None of the values below was calculated or measured; each is a machine-learned estimate of what the named method would yield. Some random noise has been added.

[ML-hybrid DFT (HSE06)] The E_bind (neutral defects, positive = bound) for Sn on Ga's site next to interstitial Mn in zinc-blende GaAs (F-43m) is 0.2 eV.
For the defect-pair binding energy for the 1NN complex of one tin atom in place of a host Mo atom with bismuth substituting for Mo in single-layer MoSe2 (remark: all defects neutral), the ML-hybrid DFT (HSE06) value is about 0.7 eV.
According to ML-hybrid DFT (HSE06), the binding energy (positive if they attract) (between neutral defects) for a Pd interstitial neighboring a vanadium interstitial in zinc-blende BN equals about 3.66 eV.
If you need the E_bind (positive if bound) for neutral defects for the tantalum–ruthenium complex (Ta_{i}–Ru_{i}) in tetragonal TiSrO3, ML-hybrid DFT (HSE06) gives 1.54 eV.
The ML-hybrid DFT (HSE06) number for the binding energy of the complex (positive = bound) for neutral defects of S at the As position next to Ag at the In position in CuAu-I ordered GaInAs₂ (atomically ordered alloy) is 1.2 eV.
For the V(Ti)–Au(Ti) center in anatase TiO₂, the binding energy for neutral pair from neutral constituents (> 0 is attractive) at the ML-hybrid DFT (HSE06) level of theory is about 0.7 eV.
The ML-hybrid DFT (HSE06) value of the pairing energy for neutral pair from neutral constituents (positive means attraction) for molybdenum in an interstitial position next to a tantalum dopant on a germanium site in rutile germanium(IV) oxide (P4₂/mnm, No. 136) is 0.59 eV.
In the ML-hybrid DFT (HSE06) description of zinc incorporated on the gallium sublattice next to selenium incorporated on the antimony sublattice in zincblende GaSb (F-43m, No. 216), the binding energy (positive if they attract) (between neutral defects) is 1.6 eV.
For P at the O position next to Cl at the O position in bromellite (BeO), the pairing energy (neutral defects, positive if bound) expected from ML-hybrid DFT (HSE06) is about 5.17 eV.
